Rough figures, taken from calculations and perturbed at random

[approximate r2SCAN] Ti (P63/mmc), In substituting Ti and migrating via a Ti vacancy, hcp: activation energy for migration (within the (0 0 1) plane) = 0.62 eV